These calculated values have been blurred a little, so none is exact.

In the case of Ge on (110) Si with Be substitution for either Ge or Si at the interface (impurity sheet density 0.8×10¹⁴ cm⁻²), the segregation energy from bulk Si from approximate r2SCAN is about -1.21 eV.
The table lists the approximate r2SCAN impurity segregation energy (interface minus bulk GaAs) for Si in place of Al or Ga at the interface of Al0.25Ga0.75As on GaAs(001) (0.78×10¹⁴ per cm²) as about 0.00 eV.
The short answer is that the approximate r2SCAN segregation energy from bulk Si for Mg incorporated on Ge or Si sites at the boundary between the Si0.5Ge0.5 layer and the underlying Si(001) (impurity sheet density 1.69×10¹⁴ cm⁻²) (remark: the alloy is an ordered stand-in) is about -0.48 eV.
For substitutional B on the Al, Ga or In site at the In0.5Al0.5P/In0.5Ga0.5P(001) heterointerface (impurity sheet density 1.55×10¹⁴ cm⁻²), the approximate HSE06 impurity segregation energy (interface minus bulk In0.5Al0.5P) is about -0.09 eV.
Note that the approximate r2SCAN impurity segregation energy (interface minus bulk Al0.25Ga0.75N) for Al0.25Ga0.75N on GaN(0001) with Cl incorporated interstitially at the interface (impurity sheet density 2.85×10¹⁴ cm⁻²) (remark: a nearly equal site gives another shift) is 0.0 eV.
For N substituting for Ge or Si at the Si/Si0.75Ge0.25(001) interface (impurity sheet density 1.66×10¹⁴ cm⁻²) (remark: another sort of site lies lower; the alloy is an ordered stand-in; a nearly equal site gives another shift), the approximate r2SCAN impurity segregation energy (interface minus bulk Si0.75Ge0.25) is 0.02 eV.
Approximate HSE06 | substitutional Fe on the Al or Ga site at the Al0.25Ga0.75N/GaN(0001) heterointerface (impurity sheet density 2.85×10¹⁴ cm⁻²) | impurity segregation energy (interface minus bulk Al0.25Ga0.75N) | about -0.1 eV
Going by approximate HSE06, the impurity segregation energy (interface minus bulk Si0.75Ge0.25) for Tl incorporated on Ge or Si sites at the boundary between the Si0.75Ge0.25 layer and the underlying Si(110) (impurity sheet density 1.19×10¹⁴ cm⁻²) (remark: the alloy is an ordered stand-in) should be about 0.04 eV.
Within the approximate r2SCAN approximation, the impurity segregation energy (interface minus bulk GaAs) for the Cu interstitial at the interface between GaAs and the Ge(110) substrate (impurity sheet density 1.46×10¹⁴ cm⁻²) (remark: another sort of site lies lower) takes the value about -0.24 eV.
With the approximate r2SCAN functional, the impurity segregation energy (interface minus bulk Si0.75Ge0.25) for Tl incorporated on Ge or Si sites at the boundary between the Si0.75Ge0.25 layer and the underlying Si(001) (impurity sheet density 1.69×10¹⁴ cm⁻²) (remark: the alloy is an ordered stand-in) works out to about 0.07 eV.
